According to ML-r²SCAN+rVV10, Y2CdSe4 [Fd-3m] has a shear modulus G of 19.0 GPa.

At the ML-r2SCAN meta-GGA level, Ba2Au3Zn4Ga [P-4m2] shows a formation energy of -0.48 eV per atom.